Estimates only: a machine-learned model predicted what each named method would give, and no value below is a calculation or measurement. Some random noise has been added.

The ML-HSE06 value of the binding energy (positive if they attract) (between neutral defects) for Y substituting for Si neighboring interstitial N (Y$_{\mathrm{Si}}$–N$_{\mathrm{i}}$) in zinc blende Si$_{0.5}$Ge$_{0.5}$ (ordered alloy) is 1.9 eV.
According to ML-r²SCAN, the film-substrate work of separation (including relaxation, with the impurity remaining on the surface where it is more stable) for an overlayer of Cr(110) on MgO(110) with Cl impurities at 1.1e15 cm⁻² at the buried interface (remark: not checked against measurements) equals 0.4 J/m².
In the ML-HSE06 description of As on Ge's site next to Cr on Ge's site in rutile GeO2 (P42/mnm), the E_b (energy cost of separating the pair) for neutral pair from neutral constituents is 2.83 eV.
Note on the C_Si substitutional defect at the junction of ZrW₂ and Si(100) (remark: an idealized interface): interface segregation energy (lowest-energy interface site minus semiconductor bulk site) with ML-r²SCAN is -0.7 eV.
Result for an extra Cu atom between lattice sites at the interface that Si(100) forms with ZrGe₂ (remark: an idealized interface), ML-r²SCAN level, interface segregation energy (lowest-energy interface site minus semiconductor bulk site): -1.2 eV.
For substitutional S paired with substitutional Si (S_Ge–Si_Ge) in diamond-cubic Ge (Fd-3m, cubic), ML-HSE06 gives the Eb for neutral defects (positive = bound) as 0.2 eV.
The ML-HSE06 result for the total binding energy (fully separated minus clustered, neutral charge states throughout) of a monovacancy with one P and two Zn substituted in its first shell in diamond cubic Si (Fd3̄m) is 5.2 eV.
The predicted binding energy Eb (positive if bound) for neutral pair from neutral constituents for a defect pair of a substitutional C impurity at the Si site and a substitutional P impurity at the Si site in zinc-blende SiGe (ordered arrangement of the alloy atoms), using ML-HSE06, is about 0.5 eV.
In this work, the film-substrate work of separation (including relaxation, with the impurity remaining on the surface where it is more stable) for the Cr(110)/rock salt-type TaN(001) stack with 0.30 ML of Ti between the layers (remark: this method has passed no lab check, and failed one on pairs that react) at the ML-r2SCAN+rVV10 level is 2.8 J/m².
For an interface between Sc and Ge(110) containing Se on the Ge sublattice (remark: an idealized interface), we find the ML-r²SCAN minimum segregation energy (interface minus semiconductor interior, at the most favourable site) to be -3.6 eV.
The predicted interfacial work of separation (both surfaces relaxed, impurity retained by the one that binds it more strongly) for the Re(0001)/YVO₄(100) junction incorporating 1/4 ML of Cr (remark: this method failed a lab check: a work of adhesion's change between two substrates), using ML-r2SCAN+rVV10, is 1.16 J/m².
This section concerns a phosphorus-for-carbon substitution paired with a chlorine-for-carbon substitution (P_C–Cl_C) in 4H-silicon carbide (P63mc, #186), whose binding energy (positive if they attract) (between neutral defects) in ML-HSE06 is 1.1 eV.
The predicted binding energy (neutral pair from neutral constituents, isolated defects minus complex) for a complex of the F interstitial and the Nb interstitial in quartz (silicon dioxide) (P3<sub>2</sub>21, trigonal), using ML-HSE06, is 6.7 eV.
For a system consisting of the Zn_Si substitutional defect at the boundary between SiGe(110) and a film of TaMoN (relaxed from COD 1525430) (remark: an idealized interface), the ML-r²SCAN segregation energy per atom (most stable interface position minus a position inside the semiconductor) is -0.16 eV.
ML-HSE06 puts the complex binding energy (sum of the two neutral formation energies minus that of the neutral pair) for an extra Fe atom on the monolayer directly beside As at a site normally held by S in 1L MoS₂ at 1.8 eV.
ML-r²SCAN predicts the work of separation after relaxation for O-terminated PtCoO₂(0001) covered first with 10.4 atoms of B per square nanometre and then with Ir(111) (remark: not checked against measurements) to be 3.56 J/m².
